Surrogate-model predictions

Fm-3m AcH2(110) on P-31m Ta2N(11-2-1) | ML-r2SCAN+rVV10 | interface separation energy 1.6 J/m^2
NiS (112̄0) on Hf₂N₂S (011̄1) | ML-r2SCAN+rVV10 (remark: this method failed a lab check: work of separation) | interface separation energy 0.7 J/m^2